Surrogate-model predictions

According to estimated r²SCAN+rVV10, a film of ilmenite-type calcium stannate (0001) on trigonal hafnium disulfide (0001) has a work of separation of 0.39 J/m². At the estimated r²SCAN+rVV10 level, a film of cubic HfRu (110) on tetragonal dihafnium silicide (211) shows a work of separation of 4.13 J/m². At the estimated r²SCAN+rVV10 level, a film of rhombohedral bismuth ferrite (11-20) on fluorite calcium fluoride (110) shows a work of separation of 1.11 J/m². At the estimated r²SCAN+rVV10 level, a film of rutile ruthenium dioxide (110) on rhombohedral diyttrium carbide (0001) shows a work of separation of 4.8 J/m². According to estimated r²SCAN+rVV10, F-43m InAs(110) on F-43m InP(100) has a work of separation of 0.88 J/m². According to estimated r²SCAN+rVV10, P4/mbm Hf3Si2(100) on P6/mmm CoSn(20-21) has a work of separation of 3.24 J/m². At the estimated r²SCAN+rVV10 level, a film of oP10-CrB4 (101) on hexagonal holmium (10-10) shows a work of separation of 3.83 J/m². According to estimated r²SCAN+rVV10, I41md NbAs(001) on Pnma BaBr2(100) (remark: this method failed a lab check: work of separation) has a work of separation of 0.95 J/m². According to estimated r²SCAN+rVV10, a film of trigonal hafnium disulfide (0001) on orthorhombic silicon disulfide (100) has a work of separation of 0.16 J/m². At the estimated r²SCAN+rVV10 level, TiN(001) on CaMoO4(001) (scheelite structure) (remark: this method failed a lab check: a work of adhesion's change between two substrates) shows a work of separation of 0.89 J/m². At the estimated r²SCAN+rVV10 level, P63/mmc Na3Sb(10-10) on R-3m MgCN2(01-12) shows a work of separation of 0.31 J/m². According to estimated r²SCAN+rVV10, a film of bcc tantalum (111) on hcp erbium (0001) has a work of separation of 3.39 J/m². According to estimated r²SCAN+rVV10, a film of cubic strontium titanate (100) on monoclinic Gd3BiO3 (100) has a work of separation of 1.95 J/m². At the estimated r²SCAN+rVV10 level, Fm-3m Ac(100) on F-43m GaP(110) (remark: this method failed a lab check: work of separation) shows a work of separation of 1.79 J/m². According to estimated r²SCAN+rVV10, a film of cubic tantalum carbide (100) on cubic lutetium titanate (100) (remark: this method failed a lab check: work of separation) has a work of separation of 1.25 J/m². According to estimated r²SCAN+rVV10, a film of tetragonal tantalum dioxide (100) on monoclinic Ba2ZnO3 (001) (remark: this method failed a lab check: work of separation) has a work of separation of 1.81 J/m². According to estimated r²SCAN+rVV10, a film of orthorhombic cobalt monoboride (001) on trigonal SrMg2As2 (10-11) (remark: this method failed a lab check: work of separation) has a work of separation of 1.58 J/m². At the estimated r²SCAN+rVV10 level, a film of hexagonal magnesium (0001) on trigonal Co2AlSi2 (11-20) shows a work of separation of 2.13 J/m². At the estimated r²SCAN+rVV10 level, a film of cubic silicon (100) on antiperovskite Na3OCl (100) shows a work of separation of 1.83 J/m². At the estimated r²SCAN+rVV10 level, a cerium (111)/W-terminated ditungsten boride (001) stack (remark: this method has passed no lab check, and failed one on pairs that react) shows a work of separation of 3.93 J/m². According to estimated r²SCAN+rVV10, P63/mmc PtSb(10-11) on P4/mbm Mo3B2(110) has a work of separation of 3.63 J/m². According to estimated r²SCAN+rVV10, a film of hexagonal tantalum disilicide (0001) on AlB2-type ytterbium disilicide (11-20) has a work of separation of 2.37 J/m². At the estimated r²SCAN+rVV10 level, a film of tetragonal AlInAs2 (112) [zincblende (110)] on orthorhombic palladium diselenide (001) shows a work of separation of 0.36 J/m². According to estimated r²SCAN+rVV10, a film of CsCl-type YbIn (111) on cubic magnesium stannide (111) (remark: this method failed a lab check: work of separation) has a work of separation of 1.32 J/m².